Formula  Space group  Case  Method  Remark  (0/1-) acceptor level above the valence band [eV]
Mg2Zn3SeS4  I-4m2  N on Se's site  ML-hybrid DFT (HSE06)  further charges may be stable  0.77